A fitted model's guesses for possibly hypothetical materials (not simulated directly):

Calculations on a neutral Ru monovacancy in orthorhombic RuCuGa$_2$ (Cmme, #67) (at the Ru-rich extreme) with ML-r2SCAN yield a defect formation enthalpy ΔH$_f$ of 1.24 eV.